These calculated values have been blurred a little, so none is exact

Calculations on a hafnium substitutional on silicon neighboring oxygen at an interstitial site in β-Si3N4 with approximate DFT-HSE06 (remark: some electrons of Hf_Si(-2) may be the host's own; the host may rearrange around O_i(-2)) yield a binding energy of the complex (Fermi energy at the conduction band edge, positive means attraction) of -0.2 eV. With approximate DFT-r2SCAN, we obtain for migration of the chlorine interstitial in garnet Y3Al5O12 (+1 charge state) a 3D migration energy barrier Em of 1.28 eV. With approximate DFT-r2SCAN, we obtain for Y migration by the vacancy mechanism in Al2O3 [C2/m] (θ-phase, on Al's site, paired with a vacancy of Al, charge -3) a barrier to migration in the [0 1 0] direction of 3.27 eV. With approximate DFT-HSE06, we obtain for a lanthanum substitutional on zirconium neighboring a tantalum substitutional on hafnium in monoclinic ordered Hf0.5Zr0.5O2 [Pc, monoclinic] (ordered alloy structure) a binding energy of the complex (neutral pair from neutral constituents, positive means attraction) of 4.24 eV. With approximate DFT-r2SCAN, we obtain for migration of the tin interstitial in 4H-SiC (+2 charge state) a migration barrier in the (0 0 1) plane of 3.47 eV. Calculations on a titanium substitutional on indium neighboring a zinc substitutional on indium in cubic In2O3 with approximate DFT-HSE06 (remark: the host may rearrange around Ti_In–Zn_In(+2); the host may rearrange around Zn_In(+1)) yield a binding energy of the complex (Fermi level at the host's own trapped hole's level, positive means attraction) of 0.06 eV. Calculations on Na on Mg's site next to Na on Mg's site in MgO [Fm-3m] with approximate DFT-HSE06 yield a binding energy of the complex (Na_{Mg}^{-1} + Na_{Mg}^{-1} ⇌ (Na_{Mg}–Na_{Mg})^{-2}, positive means attraction) of -0.28 eV. With approximate DFT-HSE06, we obtain for C migration by the interstitial mechanism in SiGe [F-43m] (ordered zinc-blende, charge 0) a 3D migration energy barrier Em of 0.88 eV.